Approximate values from a learned model

ML-DFT (r2SCAN) run on LuY2O4Cl in P4/mmm finished: electron effective mass = 0.6 m_e
ML-DFT (r2SCAN) run on ZnSiO3 in C2/c finished: electron effective mass = 0.4 m_e
ML-r2SCAN+rVV10 run on Na₃Pb₂PaSe₆ in C2/m, monoclinic finished: electron effective mass = 22 m_e
ML-r2SCAN+rVV10 run on Fr₂SnAs₂S₆ in P-3m1, trigonal finished: electron effective mass = 0.3 m_e
ML-r2SCAN+U run on Y₂Mn₄O₃F₁₇ in P1, triclinic finished: electron effective mass = 12 m_e
ML-DFT (r2SCAN) run on RbBaLaMoO₆ in R3, rhombohedral finished: electron effective mass = 1.3 m_e
ML-r2SCAN+rVV10 run on Si₄H₅C₄ClO₄ in Cmcm, orthorhombic finished: electron effective mass = 1.1 m_e
ML-DFT (r2SCAN) run on NaMnTi(PO₄)₃ in R3, rhombohedral finished: electron effective mass = 11 m_e
ML-DFT (r2SCAN) run on YInCa₁₄O₁₆ in P4/mmm, tetragonal finished: electron effective mass = 0.6 m_e
ML-r2SCAN+U run on CsCoScF₆ in C2/m, monoclinic finished: electron effective mass = 33 m_e
ML-r2SCAN+U+rVV10 run on Np2VCu2HgO11 in C2 finished: electron effective mass = 6 m_e
ML-r2SCAN+rVV10 run on C₁₅H₁₆F₄S₂Sn in C2/c, monoclinic finished: electron effective mass = 4 m_e
ML-DFT (r2SCAN) run on KLiY3B3PbO12 in C2/c finished: electron effective mass = 0.9 m_e
ML-r2SCAN+U+rVV10 run on K2PuBr6 in P63/mmc finished: electron effective mass = 12 m_e
ML-r2SCAN+U run on Na2MnGeO4 in Pc finished: electron effective mass = 0.4 m_e
ML-r2SCAN+rVV10 run on Ca₃BiSb in P-1, triclinic finished: electron effective mass = 0.6 m_e
ML-r2SCAN+rVV10 run on KNa₄Br₅ in C2/m, monoclinic finished: electron effective mass = 0.3 m_e
ML-r2SCAN+rVV10 run on CsRb2Tm3Co3S9 in P-1 finished: electron effective mass = 6 m_e
ML-r2SCAN+rVV10 run on Rb₂CrS₃ in C2/m, monoclinic finished: electron effective mass = 5 m_e
ML-r2SCAN+rVV10 run on AgMg₂AlTe₄ in I-42m, tetragonal finished: electron effective mass = 0.21 m_e
ML-r2SCAN+rVV10 run on C20H10Cl2N2 in C2/c finished: electron effective mass = 4 m_e
ML-DFT (r2SCAN) run on Na₃VO₃Se in R3c, rhombohedral finished: electron effective mass = 10 m_e
ML-r2SCAN+rVV10 run on C₂H₂BrN₃Zn in P2₁/c, monoclinic finished: electron effective mass = 5 m_e
ML-DFT (r2SCAN) run on Ca₃HgF₈ in Pm-3m, cubic finished: electron effective mass = 0.7 m_e
ML-DFT (r2SCAN) run on ThCoN₃ in P1, triclinic finished: electron effective mass = 1.7 m_e
ML-DFT (r2SCAN) run on Al₂TeO₆ in P321, trigonal finished: electron effective mass = 0.5 m_e
ML-r2SCAN+rVV10 run on RbCaAg₂Au₂Br₉ in I4/mcm, tetragonal finished: electron effective mass = 0.5 m_e
ML-r2SCAN+rVV10 run on ThTe₄ in P4/nbm, tetragonal finished: electron effective mass = 0.4 m_e
ML-DFT (r2SCAN) run on AgScTe₂ in R-3m, rhombohedral finished: electron effective mass = 0.7 m_e
ML-r2SCAN+rVV10 run on Tl₂SnCl₄F₂ in C2/m, monoclinic finished: electron effective mass = 0.7 m_e
ML-r2SCAN+rVV10 run on AgPbBiCl₆ in P-31c, trigonal finished: electron effective mass = 0.9 m_e
ML-DFT (r2SCAN) run on NaLaCo2Te3O10 in R-3c finished: electron effective mass = 3 m_e